# Approximate values from a learned model for materials that may not exist (not simulated directly)

With ML-r²SCAN+rVV10, we obtain for a neutral missing Cl atom (v(Cl)) in LiInCl4 (space group C2/m) (Cl-rich) a formation energy E_f of 2.97 eV. Calculations on a MgH2 (100)/SrHfO3 (010) stack with ML-r²SCAN+rVV10 with HSE06 band edges yield a hole barrier from the film into the substrate of 0.86 eV. With ML-r²SCAN+rVV10, we obtain for Rb2TcI4Br2 (space group C2/m) a m_e* of 3.3 m₀. With ML-DFT-r2SCAN, we obtain for Sc3Ga2GePd15 (space group Cm) a predicted E_g of 0.00 eV. With ML-r²SCAN+rVV10, we obtain for cubic ZnS (110) grown on Th2N2Te (101), fit 2 (remark: this method failed a lab check) a work of separation per unit area of 0.69 J/m². Calculations on a GeSb2Te4 (0001)/AlInP2 (100) [zincblende (110)] stack with ML-r²SCAN+rVV10 with HSE06 band edges yield a hole barrier from the film into the substrate of 0.66 eV. Calculations on ZrTi2Ge (space group Cmcm) with ML-r²SCAN, quasi-harmonic to first order yield a direction-averaged linear expansion coefficient α_L(300 K) computed with the r2SCAN functional of 8.2 ppm/°C. Calculations on tricalcium diantimonide (Ca3Sb2) (space group P-3m1) (temperature: 300) with ML-r²SCAN+rVV10 yield an average lattice thermal conductivity κ_L at 300 K without isotope scattering (Boltzmann transport equation, r2SCAN) of 2.02 W/mK. With ML-r²SCAN+rVV10 with HSE06 band edges, we obtain for the Ca2N/1L WS2 contact (remark: this method failed a lab check) an n-type Schottky barrier of 0.42 eV. Calculations on potassium hexafluorotantalate(V) (KTaF6) (space group Fm-3m) with ML-DFT-r2SCAN yield a hole effective mass of 19.0 m₀. With ML-r²SCAN+rVV10, we obtain for a (10-14)-oriented surface of RbSc3O5 (space group R32) an ionization potential of 4.68 eV. With ML-r²SCAN+rVV10, we obtain for the Tl (10-10)/1L MoTe2 contact a work of separation without relaxation of 0.43 J/m². Calculations on NiCu8Al2 (space group C2/m) with ML-DFT-r2SCAN yield a plasma frequency of 6.85 eV. Calculations on CaI2 (2L) with ML-r²SCAN+rVV10 (remark: this method failed a lab check) yield a separation energy per unit area of 0.163 J/m². Calculations on a CdBr2 (0001) [4H polytype]/PrSF (001) stack with ML-r²SCAN+rVV10 with HSE06 band edges (remark: 4f levels left out) yield a hole barrier from the film into the substrate of -1.12 eV. Calculations on La3Ga2AsSe10 (space group R3m) with ML-r²SCAN+rVV10 yield a m_e* of 0.43 m₀. Calculations on AgMg(110) on Zr-ended CaZrO3(010) (orthorhombic perovskite structure) with ML-r²SCAN+rVV10 with HSE06 band edges yield an n-type Schottky barrier of 1.55 eV. Calculations on Gd5In2Ga3Se10 (space group P4/mmm) with ML-DFT-r2SCAN yield a formation enthalpy of -1.41 eV per atom. With ML-r²SCAN+rVV10, we obtain for TaFe2S2 (2L) (remark: this method failed a lab check) a separation energy per unit area of 0.364 J/m². Calculations on a (10-10)-oriented surface of IrSbTe4 (space group P6_3/mmc) with ML-r²SCAN+rVV10 yield a surface energy of 0.47 J/m². Calculations on a (1 1 0)-oriented surface of SrBi3 (space group Pm-3m) with ML-DFT-r2SCAN yield a surface energy of 0.41 J/m². Calculations on the SnO (001)/Al (111) interface with ML-r²SCAN+rVV10 with HSE06 band edges yield an n-type Schottky barrier of -0.28 eV. Calculations on Sr6Sn3Ge3Te8Se4 (space group P2_1/c) with ML-r²SCAN+rVV10 yield a hole effective mass of 0.38 m₀. With ML-DFT-HSE06, we obtain for TlBiMgBr6 (space group P-31c) a predicted E_g of 3.55 eV. With ML-DFT-HSE06, we obtain for Fe4SnCa8 (space group R-3m) a predicted E_g of 0.00 eV. Calculations on a (1 0 0)-oriented surface of HfNb5Bi4 (space group C2/m) with an ML model of the study of adsorption in HSE06+D4 (starting from r²SCAN's structures) yield a HSE06-D4 adsorption energy of OH of -0.97 eV. Calculations on a Sn3W electrode on amorphous ZrO2 with ML-DFT-r2SCAN (remark: a learned potential made the glass; this method failed a lab check) yield an effective work function of 4.28 eV. With ML-DFT-r2SCAN, we obtain for Zr2Si (space group I4/mcm) a predicted E_g of 0.00 eV. Calculations on C23H22O5 (space group P1) with ML-r²SCAN+rVV10 yield an elastic shear modulus of 5.1 GPa. Calculations on a (4 0 -1)-oriented surface of Zr5TaC4 (space group C2/m) with ML-DFT-r2SCAN yield a surface energy of 1.98 J/m². Calculations on amorphous silicon tellurium oxide (Si0.82Te0.18O2) with ML-r²SCAN with HSE06's shift (remark: a learned potential made the glass; this method failed a lab check) yield a predicted Tauc bandgap E_g of 4.54 eV. With ML-r²SCAN+rVV10 with HSE06 band edges, we obtain for Pnma Sb2S3(101) on R-3m Bi2Te3(0001) a hole barrier from the film into the substrate of -0.65 eV.